Calculated results with some random noise added

Task: estimate the approximate HSE06 result for a Zr atom occupying an Al site beside substitutional Zn on the Al sublattice in wurtzite AlN (space group P63mc).
Answer: transition level for 0/-1 relative to the VBM 5.04 eV

Task: estimate the approximate HSE06 result for the Cl_Se-Re_W complex in 2H-WSe2.
Answer: +1/0 thermodynamic level (from VBM) 0.21 eV